Calculated results with some random noise added

SiC [P63mc], +1 state of Mn in interstitial configuration, 4H by approximate r2SCAN (remark: The lowest form's or the saddle's largest moves, in the smaller cell and then in HSE06, add up to over 0.8 Å, so HSE06's value is less sure; At the highest saddle the closed shell isn't the lowest electronic state; If the spin changes on the way, to 2 unpaired electrons, the barrier in r2SCAN in the smaller cell could be as low as 3.01 eV; If the spin changes on the way, to 4 unpaired electrons, the barrier in r2SCAN could be as low as 2.41 eV; If the spin changes on the way, to 4 unpaired electrons, the barrier in HSE06 could be as low as 2.28 eV) → migration energy (within the (0 0 1) plane) 2.85 eV
BAs, interstitially diffusing N carrying total charge -1, zinc-blende by approximate HSE06 → migration enthalpy (in all three dimensions) 1.39 eV